# Output of a DFT surrogate (not calculations)

With ML-r²SCAN shifted to the HSE06 gap, we obtain for strontium magnesium vanadium oxide (Sr₄MgV₃O₁₂) (I4/mmm) a RI at 589 nm (along c) of 2.55.